Approximate values: calculated results with some random noise added.

With the approximate DFT (r2SCAN) functional, the unrelaxed W$_{sep}$ for amorphous HfO$_{2}$ covered by RuTi (remark: a learned potential made the glass) works out to about 2.9 J m⁻².
The approximate PBE0 prediction for the pairing energy (positive = bound) for Hf$_{La}^{•}$ + Va$_{O}^{×}$ ⇌ (Hf$_{La}$–Va$_{O}$)$^{•}$ of a pair made of a vacant O site and Hf at the La position (Va$_{O}$–Hf$_{La}$) in hexagonal lanthanum(III) oxide (#164) is about 0.3 eV.
Approximate hybrid DFT (HSE06) predicts the electron barrier from InP into In$_{0.5}$Ga$_{0.5}$As for the junction between the In$_{0.5}$Ga$_{0.5}$As layer and the underlying (001)-oriented InP to be -0.47 eV.
The entry for GaAs/Hg0.5Zn0.5S on GaAs(110) (remark: this method failed a lab check: barrier for electrons) records the approximate HSE06+SOC electron barrier from GaAs into Hg$_{0.5}$Zn$_{0.5}$S as about -0.87 eV.
For CoIn on amorphous ZrO2 (remark: a learned potential made the glass), approximate DFT (r2SCAN) gives the unrelaxed W$_{sep}$ as 0.17 J m⁻².
For reference, the approximate r2SCAN (VASP, relaxed, spin orbit: False) bulk-to-site segregation energy for the Sb dopant occupying Si site 1 in layer 2 of an amorphous Ti$_{0.50}$(Si,Ge)0.50 contact to Si$_{0.5}$Ge$_{0.5}$ (3 Ge and 1 Si nearest neighbors, sample 11) is -0.8 eV.
For C on O's site next to S on O's site in β-Ga2O3 (C2/m), the pairing energy (positive = bound) for E$_{F}$ at the CBM expected from approximate hybrid DFT (HSE06) is about 0.39 eV.
The entry for orthorhombic BaCO$_{3}$(001) covered by β-Zr$_{2}$N$_{2}$S(0001) records the approximate r2SCAN+rVV10 with HSE06 band edges hole barrier from Zr$_{2}$N$_{2}$S into BaCO$_{3}$ as 1.7 eV.
The value we adopt for the approximate DFT (r2SCAN) pairing energy (positive = bound) for Se$_{As}^{•}$ + Sn$_{Ga}^{•}$ ⇌ (Se$_{As}$–Sn$_{Ga}$)$^{••}$ of a pair made of Sn at the Ga position and Se at the As position (Sn$_{Ga}$–Se$_{As}$) in zinc-blende gallium(III) arsenide (#216) is about -0.23 eV.
Checked the approximate r2SCAN+rVV10 W$_{sep}$ for Ir(001) deposited on C(111) (diamond type) (remark: this method failed its lab check) and got about 2.76 J m⁻².
Checked the approximate DFT (r2SCAN) minimum computed energy of the pair at 4.36 Å relative to the pair at its shortest separation (total charge 0) for As on Si's site next to B on Si's site in 4H-SiC (P63mc) and got about 0.18 eV.
The approximate HSE06+SOC prediction for the hole barrier from InP into In$_{0.625}$Al$_{0.375}$As$_{0.1875}$P$_{0.8125}$ of the InP/In$_{0.625}$Al$_{0.375}$As$_{0.1875}$P$_{0.8125}$ heterojunction on InP(001) is 0.2 eV.
With approximate r2SCAN+rVV10 with HSE06 band edges, the electron Schottky barrier for orthorhombic GeS(001) covered by cubic LaPt$_{2}$(100) (remark: this method failed a lab check: a barrier's change between two metals on one substrate) is 1.4 eV.
